Machine-learning estimates:

With ML-HSE, we obtain for Mn15V2O18 (P-31m) an estimated E_gap of 2.26 eV.

Calculations on C10H13N3O6 (P1) with ML-DD-RSH-CAM with spin-orbit coupling yield an estimated E_gap of 6.23 eV.

Calculations on Mo2PbO2 (I4/mmm) with ML-HSE yield an estimated E_gap of 0.00 eV.

With ML-G0W0 with spin-orbit coupling, we obtain for Mg3Ga9As11 (R3m) an estimated E_gap of 1.10 eV.

With ML-HSE, we obtain for Ag2FeAl3Se8 (R-3m) an estimated E_gap of 0.00 eV.

Calculations on ordered K0.5Na0.5GaSb4 (Pmn21) with ML-HSE yield an estimated E_gap of 0.86 eV.

Calculations on MgGaON (P1) with ML-HSE yield an estimated E_gap of 3.35 eV.

Calculations on Ca2CuZn2AsP2 (P63mc) with ML-HSE yield an estimated E_gap of 0.89 eV.

With ML-HSE, we obtain for MgMnP4O12 (C2/c) an estimated E_gap of 5.93 eV.

With ML-DD-RSH-CAM, we obtain for BaSm5Al3Si9ON20 (P1) (remark: 4f levels left out) an estimated E_gap of 4.67 eV.

Calculations on Ba4Ga6AgAu (Fmmm) with ML-HSE yield an estimated E_gap of 0.00 eV.

With ML-HSE, we obtain for Ca6Lu7CuO17 (C2/m) an estimated E_gap of 3.84 eV.